Wherever a method is named below, the value is a machine-learned estimate of what it would give, not a calculation or measurement. Some random noise has been added.

For the complex binding energy (energy released on pairing) for neutral defects for a vacancy of O next to Re on Zn's site in InGaZnO4 (P2/m, an ordered alloy), the surrogate HSE value is about 0.29 eV.
If surrogate r²SCAN is used for the Li_i defect placed at the Ga2O3-on-Ge(001) interface (remark: an idealized interface; a learned potential made the glass), the resulting best-site segregation energy (interface minus semiconductor interior) is about -2.9 eV.
Density functional theory with surrogate HSE puts the neutral-interstitial binding energy for the Te4V complex in Si (elemental silicon) with an extra Mo atom between lattice sites attached at about 0.2 eV.
If you need the binding energy (positive if they attract) (between neutral defects) for Cu on Si's site next to interstitial B in zinc-blende SiGe (F-43m, an ordered alloy), surrogate HSE gives about 2.16 eV.
Surrogate HSE puts the binding energy E$_b$ (neutral pair from neutral constituents, positive if bound) for the Bi-Cd pair (Bi$_\text{O}$–Cd$_\text{Sn}$) in α-tin(II) oxide (P4/nmm) at 0.6 eV.
Surrogate r2SCAN+rVV10 puts the impurity-modified work of separation for an interface holding Cl at a coverage of 1/4 ML between Ni(111) and Si3N4(0001) (α-silicon nitride type) (remark: this method failed its lab check) at about 0.6 J/m2.
With exchange and correlation described by surrogate r²SCAN, the segregation energy per atom (most stable interface position minus a position inside the semiconductor) for Ge on the Si sublattice in the interfacial region of Nb (bcc)/Si(110) (remark: an idealized interface) is -0.1 eV.
The entry for fluorite-type CaF2(111) coated with Nb(110), with O at 12.6 atoms per nm² at the boundary (remark: this method failed a lab check: a work of adhesion's change between two substrates) records the surrogate r2SCAN+rVV10 relaxed work of separation (cost per unit area of detaching the film, with the impurity on the more favourable face) as 0.7 J/m2.
Turning to the Pt_i defect at the boundary between Si(110) and a film of NbH2 (remark: an idealized interface), the surrogate r²SCAN solute segregation energy (energy with the dopant at its preferred interface site less that with it in the semiconductor) amounts to about -2.6 eV.
As for a v_Hf-Mn_i pair in m-hafnium oxide, the complex binding energy (neutral pair from neutral constituents, > 0 is attractive) with surrogate HSE comes out at 9.5 eV.
For reference, the surrogate HSE binding energy (positive if they attract) (between neutral defects) for the (Auᵢ + Au_Zn) complex in cubic ZnS is about 2.0 eV.
Here the trapping energy (energy released when the neutral cluster binds one more neutral interstitial) for the defect in silicon-I made by adding the Fe_i defect to a complex of one vacancy and two P on adjoining lattice sites is given by surrogate HSE as 3.7 eV.
[surrogate HSE] The pair binding energy (neutral defects, positive = bound) for the La_Ge–Al_i pair in zincblende SiGe (F-43m, atomically ordered alloy) is about 2.5 eV.
Surrogate HSE puts the E<sub>b</sub> (neutral pair from neutral constituents, > 0 is attractive) for carbon at a substitutional site next to nickel at a substitutional site in Si at about 0.20 eV.
In the case of an interface between SrO and SiGe(001) containing the C_i defect (remark: an idealized interface; a learned potential made the glass), the segregation energy (energy change on moving the dopant from inside the semiconductor to its most stable interface site) from surrogate r²SCAN is -0.05 eV.
Entry for Ga on the Ge sublattice at the interface of Y3Si5 on Ge(001) (remark: an idealized interface): surrogate r²SCAN interfacial segregation energy = -0.7 eV.
Question: For bismuth on the arsenic site neighboring vanadium on the aluminum site in zinc blende AlAs, what is the binding energy (positive if bound) for neutral pair from neutral constituents in surrogate HSE? Answer: 0.5 eV.
In this work, the binding energy (positive if they attract) (between neutral defects) for a B substitutional on Al next to a Br substitutional on O in alpha-aluminum oxide at the surrogate HSE level is 2.8 eV.
